Wherever a method is named below, the value is a machine-learned estimate of what it would give, not a calculation or measurement. Some random noise has been added.

This section concerns the first-neighbour pair formed by H occupying one P site and an extra O atom between lattice sites in zinc-blende InP, whose pair binding energy (neutral charge states, negative if unbound) in estimated HSE06 is 2.3 eV.
In this work, the pair binding strength (energy by which the neutral pair lies below its separate neutral constituents) for one Ta atom in an interstitial position directly beside the Fe_i defect in SiGe, ordered as zinc blende (the real alloy is random) at the estimated HSE06 level is 1.3 eV.
This section concerns one Y atom in place of a host Ce atom directly beside an extra B atom between lattice sites in fluorite CeO2, whose binding energy (energy released when two neutral defects form a neutral pair) in estimated HSE06 is 1.4 eV.
What does estimated r2SCAN+rVV10 give for the work of separation of Bi(0001) on Mo-ended SrMoO3(001) (cubic perovskite structure) with a sheet density of 7.3e14 C atoms per cm² where the two meet (remark: this method has passed no lab check, and failed one on pairs that react)? 0.8 J/m2.
Applied to an interstitial Cl atom at the interface between Gd (hcp) and SiGe(110) (remark: an idealized interface), estimated r2SCAN gives the minimum segregation energy (interface minus semiconductor interior, at the most favourable site) as about -8.65 eV.
For a system consisting of a single Co interstitial at the junction of Sn and Si(111) (remark: an idealized interface), the estimated r2SCAN interface segregation energy (referenced to the dopant inside the semiconductor, negative if the best interface site attracts it) is -1.24 eV.
The estimated r2SCAN+rVV10 number for the relaxed separation work (lower of the values for leaving the impurity on the film or on the substrate) of In2O3(0001) (corundum structure) coated with Ag(001), with 1.05 ML of P at the boundary (remark: this method failed a lab check: a work of adhesion's change between two substrates) is about 1.1 J/m².
The table lists the estimated HSE06 pair dissociation energy (energy needed to split the neutral pair into isolated neutral defects) for a single Ni interstitial paired with Ru occupying one Ge site at nearest-neighbour distance in Ge as 0.9 eV.
The predicted interfacial work of separation (both surfaces relaxed, impurity retained by the one that binds it more strongly) for the Cu(001)/TaN-ended ε-Fe2N-type Ta2N(-12-11) stack with 2.9 atoms/nm² of N between the layers (remark: not checked against measurements), using estimated r2SCAN, is 2.3 J/m².
For one Cr atom in place of a host Ge atom with the Co_i defect as its nearest neighbour in SiGe, ordered as zinc blende (the real alloy is random), the estimated HSE06 neutral complex binding energy is 1.7 eV.
System: the Ag(111)/N-ended Ta2N(-12-11) (ε-Fe2N structure) interface after the addition of 13.7 N atoms per square nanometre (remark: this method has passed no lab check, and failed one on pairs that react); functional: estimated r2SCAN+rVV10; relaxed work of separation (cost per unit area of detaching the film, with the impurity on the more favourable face): 0.8 J/m².
Estimated HSE06 predicts the pairwise binding energy for substitutional Sc on the Ge site in the first coordination shell of Ta at a site normally held by Ge in SiGe, ordered as zinc blende (the real alloy is random) (remark: all defects neutral) to be about 1.5 eV.
